Machine-learning estimates, not calculations

formula	space group	system	functional	remark	result
wurtzite ZnO	-	interstitial C directly beside the In-on-Zn substitution	surrogate HSE06	shallow levels aren't counted	charge transition level (+2/+1) below the conduction band minimum 1.37 eV
tetragonal SrTiO3	-	In replacing a Ti atom next to substitutional Sb on the Sr sublattice	ML-estimated HSE06	shallow levels aren't counted	E_C − ε(0/-2) 0.12 eV
beta-Ga2O3	C2/m	P on Ga's site next to a vacancy of Ga	ML-predicted HSE06	shallow levels aren't counted	+2/+1 level below the conduction band minimum 3.29 eV
monoclinic HfO2	-	B_Hf-F_O complex	ML-predicted HSE06	shallow levels aren't counted	0/-1 transition level relative to the CBM (downward) 0.7 eV
alpha-GaN	-	Re on Ga's site next to Zn on Ga's site	surrogate HSE06	shallow levels aren't counted	depth of the 0/-1 level below the CBM 0.2 eV
wurtzite AlN	P63mc	Sc on Al's site next to Zr on Al's site	surrogate HSE06	shallow levels aren't counted	transition level below conduction band (0/-1) 0.59 eV
theta-Al2O3	C2/m	Be on Al's site next to O on Al's site	surrogate HSE06	shallow levels aren't counted	charge transition level (+2/+1) below the conduction band minimum 6.26 eV
α-quartz SiO2	-	vacancy of O next to interstitial H	ML-estimated HSE06	shallow levels aren't counted	CBM-referenced depth of ε(+1/0) 2.3 eV
MgO	Fm-3m	interstitial Cr atom and a single Sc atom replacing Mg on neighbouring sites	estimated HSE06	shallow levels aren't counted	transition level below conduction band (+1/0) 0.61 eV
monoclinic ZrO2	-	nearest-neighbor pair of zinc on the zirconium site and substitutional sodium on the zirconium sublattice	ML-estimated HSE06	shallow levels aren't counted	charge transition level (+1/-1) below the conduction band minimum 4.51 eV
anatase TiO2	-	Cl_O-F_i pair	ML-predicted HSE06	shallow levels aren't counted	+7/+6 thermodynamic level below the CBM 3.09 eV